Properties predicted by machine learning for real and hypothetical materials (not simulated directly).

ML-r²SCAN+rVV10 gives (B₂O₃)₀.₄₁₈(SiO₂)₀.₄₅₄(ZnO)₀.₁₂₈ glass (remark: a learned potential made the glass) an E of 36.9 GPa.
ML-r²SCAN+rVV10 predicts that (La₂O₃)₀.₃₆₄(HfO₂)₀.₆₀₁(Al₂O₃)₀.₀₃₅ glass (remark: a learned potential made the glass) has an E of 102 GPa.
ML-r²SCAN+rVV10 gives (TeO₂)₀.₆₁₅(Ta₂O₅)₀.₂₈₂(TiO₂)₀.₁₀₃ glass (remark: a learned potential made the glass) an E of 67 GPa.
ML-DFT (r2SCAN) predicts that glassy Fe₇₈Ta₁₆B₆ (remark: a learned potential made the glass; the modulus is about 15% above a fully relaxed glass's) has an E of 151 GPa.
ML-DFT (r2SCAN) gives glassy Ir₂₄Ta₂₄Cu₁₉B₃₃ (remark: a learned potential made the glass; the modulus is about 15% above a fully relaxed glass's) an E of 192 GPa.
ML-r²SCAN+rVV10 predicts that amorphous B71W29 oxide (remark: a learned potential made the glass) has an E of 33.2 GPa.
ML-r²SCAN+rVV10 predicts that amorphous Si82Co18 oxide (remark: a learned potential made the glass) has an E of 65 GPa.
ML-r²SCAN+rVV10 gives amorphous Ti55Al32Ge13 oxide (remark: a learned potential made the glass) an E of 125 GPa.
ML-r²SCAN+rVV10 gives amorphous Ti70La18Bi7Pb5 oxide (remark: a learned potential made the glass) an E of 101 GPa.
ML-r²SCAN+rVV10 predicts that Si₃₇B₃₉N₂₄ glass (at.%, mass density 2.292 g cm⁻³) (remark: a learned potential made the glass) has an E of 152 GPa.
ML-r²SCAN+rVV10 gives (TiO₂)₀.₇₃₇(In₂O₃)₀.₁₁₁(Ga₂O₃)₀.₀₅₈(SnO₂)₀.₀₉₄ glass (remark: a learned potential made the glass) an E of 120 GPa.
ML-r²SCAN+rVV10 predicts that In₆₁Ge₁₃Se₂₆ glass (remark: a learned potential made the glass) has an E of 40.1 GPa.